Approximate values from a learned model for materials that may not exist:

[ML-r2SCAN with HSE06 band edges] tantalum platinum selenide Ta2Pt3Se8 (Pbam), H interstitial defect (H_{i}) (remark: further charges may be stable): transition level above valence band (+1/0) = 0.99 eV
[ML-DD-RSH-CAM] barium magnesium sulfide BaMgS2 (Pnma), S on the Mg site (S_{Mg}) (remark: further charges may be stable): transition level above valence band (+1/0) = 1.09 eV
[ML-DD-RSH-CAM] Li4GeO4 (Cmcm), As incorporated on the Ge sublattice (As_{Ge}) (remark: further charges may be stable): transition level above valence band (+1/0) = 6.05 eV
[ML-r2SCAN+rVV10 with HSE06 band edges] Sr4As2O (I4/mmm), Sm incorporated on the Sr sublattice (Sm_{Sr}) (remark: further charges may be stable; 4f levels left out): transition level above valence band (+1/0) = 1.85 eV
[ML-r2SCAN with HSE06 band edges] La2SiO5 (P21/c), Sr on La's site (remark: further charges may be stable): transition level above valence band (+1/0) = 0.65 eV
[ML-r2SCAN with HSE06 band edges] calcium platinum oxide Ca2Pt3O8 (R-3m), Sc incorporated on the Ca sublattice (Sc_{Ca}) (remark: further charges may be stable): transition level above valence band (+1/0) = 1.90 eV
[ML-r2SCAN with HSE06 band edges] hafnium oxide HfO2 (Pbca), H interstitial defect (H_{i}) (remark: further charges may be stable): transition level above valence band (+1/0) = 4.32 eV
[ML-r2SCAN+rVV10 with HSE06 band edges] Ba3Sr3Sb2N2 (P63/mmc), Ta incorporated on the Sb sublattice (Ta_{Sb}) (remark: further charges may be stable): transition level above valence band (+1/0) = 0.67 eV